Estimates, from a fitted model

Columns: ML-estimated band gap [electron volts]; ML-estimated enthalpy of formation ΔH_f [eV/atom]
Y2MgMnO6: 2.47, -3.21
Bi4Te7: 0.18, -0.15
LaMg2Sb2: 0.73, -0.84
KGdSe2: 3.10, -1.98
NdAgP2S6: 2.49, -0.89
LiGa0.47In0.53Te2: 1.81, -0.70
CuIn0.6Ga0.4S2: 1.81, -0.66
Sr3MgGe0.99Si0.01N4: 2.38, -0.89
GdZn4B3O10: 4.20, -2.49
Sr3Tm6Cu2Rh4Se20: 0.97, -1.40
K2CdSiSe4: 2.87, -1.04
SnS1.4Te0.6: 1.35, -0.42
Ge0.11Sn0.89S: 1.21, -0.48
Sr3Bi4O9: 2.81, -2.00
MgSiAg2S4: 3.27, -0.81
Ag2HC2N2ClO2: 3.71, -0.42
Sr2Nd0.9Lu0.1NbO6: 3.91, -3.35
Al0.1Ga1.9O3: 5.06, -2.32
Zn0.1Cd0.9Te2: 1.06, -0.31
In2Ag2SeO3: 1.34, -1.07
In0.8Ga0.1As0.2P0.9: 1.27, -0.33
La0.1Ba0.9TiO3: 3.32, -3.47
RbSb(SO4)2: 4.62, -1.67
Cd3AsN: 0.14, 0.05
AgGa3Te5: 1.19, -0.40
In0.2Bi0.8O: 1.23, -1.17
TbZn3P3: 0.75, -0.75
Mg0.21Zn0.79O: 3.70, -2.08
Yb6CdAg2SnSe13: 1.26, -1.37
Na0.95Ag0.05F: 7.33, -2.85
Pb0.61Pd0.39Se: 0.41, -0.42
Sn0.03W0.97S2: 2.01, -0.86